Estimates, from a fitted model

Be$_2$CO$_4$ is characterized by a room-temperature ML-estimated linear thermal expansion coefficient of 15.8 10⁻⁶/K.

the Cs-Ba compound CsBa$_2$ (P6$_3$/mmc) is characterized by a room-temperature ML-estimated linear thermal expansion coefficient of 41.7 10⁻⁶/K.